ML-HSE06 predicts that C$_{O}$ in tungsten trioxide (space group #2) (remark: further charges may be stable) has a trap level E$_t$ − E$_v$ (+/0) of 3.0 eV.